Estimates for ideal, clean interfaces

P63/mcm Zr5Ge3(0001) on R-3m PtTe(0001)
functional: estimated r2SCAN+rVV10
work of separation: 2 J/m²